Within ML-DFT (r2SCAN), Hf2Sc4Zn3BiPt14 (space group P4/mmm) is found to have an energy of formation of -1.03 eV/atom. Hf2Zr3Zn15Te10O15 (space group P63/mmc) was studied in ML-DFT (r2SCAN), where its mean electron mass equals 0.69 m_e. Au6Al2Ge (gold aluminum germanide) (space group C2/m) was studied in ML-DFT (r2SCAN), where its energy of formation equals -0.14 eV/atom. Within ML-DFT (r2SCAN), KCdGaAs2 (potassium cadmium gallium arsenide) (space group Pbca) is found to have an electronic permittivity by r2SCAN of 10.3. Mg2Cr3O8 (magnesium chromium oxide) (space group P63mc) was studied in ML-r2SCAN+U, where its shear modulus equals 74 GPa. I41md NbAs(001) on P6/mmm Li3N(10-10) was studied in ML-r2SCAN+rVV10 with HSE06 band edges (remark: this method failed a lab check), where its electron barrier equals 0.01 eV. NaTl3In5BiI12 (space group P-1) was studied in ML-r2SCAN+rVV10, where its hole mass equals 0.61 m_e. Rb2HgGeSe2S2 (space group P1) was studied in ML-r2SCAN+rVV10, where its mean electron mass equals 0.49 m_e.